Values estimated by a neural network for real and hypothetical materials (not simulated directly):

With ML-DFT-r2SCAN, we obtain for largely disordered HfTa on an a-Al₂O₃ substrate, interfacial oxygen 4.5 nm⁻² (remark: a learned potential made the glass; this method failed a lab check) a Φm,eff of 3.68 eV.
With ML-DFT-r2SCAN, we obtain for NiSi₃ on an a-SiO₂ substrate (remark: a learned potential made the glass; this method failed a lab check) a Φm,eff of 4.25 eV.
Calculations on largely disordered CaW on an a-Al₂O₃ substrate with ML-DFT-r2SCAN (remark: a learned potential made the glass; this method failed a lab check) yield a Φm,eff of 3.22 eV.
Calculations on crystalline HfMn on amorphous ZrO2 with 2 O/nm² between them with ML-DFT-r2SCAN (remark: a learned potential made the glass; this method failed a lab check) yield a Φm,eff of 3.56 eV.
With ML-DFT-r2SCAN, we obtain for largely disordered N₃Sc on an a-Al₂O₃ substrate, interfacial oxygen 4.5 nm⁻² (remark: a learned potential made the glass; this method failed a lab check) a Φm,eff of 4.79 eV.
Calculations on largely disordered Tl₃Ta on an a-HfO₂ substrate with ML-DFT-r2SCAN (remark: a learned potential made the glass; this method failed a lab check) yield a Φm,eff of 3.84 eV.
With ML-DFT-r2SCAN, we obtain for largely disordered AgZr on an a-ZrO₂ substrate (remark: a learned potential made the glass; this method failed a lab check) a Φm,eff of 3.62 eV.
Calculations on NiPb on an a-ZrO₂ substrate, interfacial oxygen 7 nm⁻² with ML-DFT-r2SCAN (remark: a learned potential made the glass; this method failed a lab check) yield a Φm,eff of 4.85 eV.
Calculations on HfMo on an a-Al₂O₃ substrate, interfacial oxygen 4.5 nm⁻² with ML-DFT-r2SCAN (remark: a learned potential made the glass; this method failed a lab check) yield a Φm,eff of 3.85 eV.
With ML-DFT-r2SCAN, we obtain for Al₃W on an a-HfO₂ substrate (remark: a learned potential made the glass; this method failed a lab check) a Φm,eff of 3.53 eV.
With ML-DFT-r2SCAN, we obtain for Hf₃Pb on an a-Al₂O₃ substrate (remark: a learned potential made the glass; this method failed a lab check) a Φm,eff of 3.84 eV.
Calculations on W₃Mg on an a-ZrO₂ substrate with ML-DFT-r2SCAN (remark: a learned potential made the glass; this method failed a lab check) yield a Φm,eff of 3.62 eV.